Compound	Space group	Functional	Predicted band gap [eV]
HgHf3Te6	R3m	ML-HSE06	0.00
Na2Ca3BiO6	C2/m	ML-HSE06	0.50
Ti3NpO8	I4/mmm	ML-HSE06	2.69
FrLa2CuS4	Cmcm	ML-HSEsol	1.98
Au4Cr5S20	P1	ML-HSE06	0.76
RbNiCoF6	P312	ML-HSE06	4.63
rubidium selenate (Rb2SeO4)	Pnma	ML-GW (G0W0@r²SCAN)	7.75
Fe2Au5As3	I4/mmm	ML-HSE06	0.00
rubidium tin iodide (RbSnI3)	R-3	ML-HSE06	2.86
TlN4Se2	P1	ML-HSE06	1.85
V3In2Ni11O22	Pmmn	ML-HSE06	1.38
FrGdHgSe3	P4bm	ML-HSE06 with spin-orbit coupling	1.80